{"formula": "Al2Cu3O3Sr", "sg": "P-6m2, #187", "xc": "ML-r2SCAN", "formation energy per atom [eV per atom]": -1.8}
{"formula": "I6Nb3Te2", "sg": "P3m1, #156", "case": "(10-10) face", "xc": "ML-r2SCAN", "surface energy [J/m²]": 0.1}
{"formula": "amorphous Zn56W24Ni20 oxide", "xc": "ML-r2SCAN+rVV10", "remark": "a learned potential made the glass", "formation energy [eV per atom]": -1.8}
{"formula": "Y-P-B-Si glass (32 at.% P, 25 at.% B and 9 at.% Si, balance Y)", "xc": "ML-r2SCAN", "remark": "a learned potential made the glass", "mass density [g cm⁻³]": 4.2}
{"formula": "Cl2Ra", "sg": "Fm-3m, #225", "case": "S incorporated on the Cl sublattice (SCl)", "xc": "ML-HSE06", "remark": "further charges may be stable", "(+/0) defect level above the top of the valence band [eV]": 2.0}
{"formula": "tantalum bismuth barium oxide glass (Ta0.54Bi0.32Ba0.14O1.97)", "xc": "ML-r2SCAN with HSE06's shift", "remark": "a learned potential made the glass; this method failed a lab check", "estimated Tauc optical gap [eV]": 4.1}
{"formula": "BaCr2MgO8", "sg": "P-3c1, #165", "xc": "ML-r2SCAN", "mh [m₀]": 3.2}
{"formula": "CsGdH8N4", "sg": "Cc, #9", "case": "interstitial N (N_i)", "xc": "ML-HSE06", "remark": "further charges may be stable", "(0/-) defect level above the top of the valence band [eV]": 2.5}
{"formula": "BeO_x-inserted amorphous SiO2/HfO2 at a cation dose of 3.6×10¹⁴ cm⁻²", "xc": "ML-r2SCAN", "remark": "a learned potential made the glass; this method failed a lab check; the HfO2 is largely crystalline", "gate threshold voltage shift [V]": 0.05}
{"formula": "IGZO glass (Zn:In:Ga = 53:36:11)", "xc": "ML-r2SCAN+rVV10", "remark": "a learned potential made the glass", "Young's modulus [GPa]": 100}
{"formula": "Ac3AgSiSe7", "sg": "P63", "xc": "ML-r2SCAN", "mh [m₀]": 1.3}
{"formula": "OsTa2Tc", "sg": "Fm-3m, #225", "case": "(1 1 1) face", "xc": "an ML model of the study of adsorption in HSE06 (starting from r2SCAN's structures)", "adsorption energy E_ads of H at the HSE06 level [eV]": -1.0}
{"formula": "MgTe", "sg": "Cmcm, #63", "case": "missing Te atom (VTe), in the growth that favours it most", "xc": "ML-r2SCAN+rVV10 with HSE06 band edges", "remark": "further charges may be stable", "defect formation energy E^f for a mid-gap Fermi level [eV]": 1.4}
{"formula": "interface of Al0.625In0.375N with Zn0.8125Mg0.1875O, coherently strained to (0001)-oriented ZnO", "xc": "ML-HSE06 + spin-orbit coupling", "remark": "this method failed a lab check", "conduction band lineup (Mg0.1875Zn0.8125O measured from In0.375Al0.625N) [eV]": 0.2}
{"formula": "amorphous Ge38As22Se40", "xc": "ML-r2SCAN", "remark": "a learned potential made the glass", "static relative permittivity": 16}
{"formula": "Be5CuO6", "sg": "P42/mmc, #131", "xc": "ML-r2SCAN+U", "effective mass of electrons [m₀]": 4}
{"formula": "Bi2Na4O5", "sg": "P-1, #2", "xc": "ML-HSE06", "estimated energy gap [eV]": 3.4}
{"formula": "Al2Ni2ScY", "sg": "P-3m1, #164", "xc": "ML-r2SCAN", "modulus of rigidity (G) [GPa]": 37}
{"formula": "Al/Ga-doped In2O3 glass (12 cation % Al and 8 cation % Ga)", "xc": "ML-r2SCAN+rVV10", "remark": "a learned potential made the glass", "Young's modulus [GPa]": 112}
{"formula": "ordered AlGeTe0.5Se0.5", "sg": "R3m, #160", "case": "N incorporated on the Se sublattice (NSe)", "xc": "an ML model of the study of a defect (r2SCAN, against HSE06's band edges, with one trapped carrier's self-interaction removed)", "remark": "further charges may be stable", "defect formation energy (DFE) with EF at the center of the band gap, under defect-favoring growth conditions [eV]": 2.0}
{"formula": "B6Ba6CaO18Zr", "sg": "R-3, #148", "xc": "ML-r2SCAN", "modulus of rigidity (G) [GPa]": 37}
{"formula": "CaMoO6Sr2", "sg": "I4/m, #87", "case": "(0 0 1) face", "xc": "ML-r2SCAN", "ionization potential [eV]": 4.8}
{"formula": "Be3MnTe4", "sg": "Cmmm, #65", "xc": "ML-r2SCAN+rVV10", "remark": "without LO-TO splitting", "top zone-centre optical mode [cm-1]": 503}
{"formula": "OZn", "sg": "Fm-3m, #225", "case": "(1 0 0) face", "xc": "ML-RPBE", "RPBE ΔE_ads(*C) [eV]": 4.8}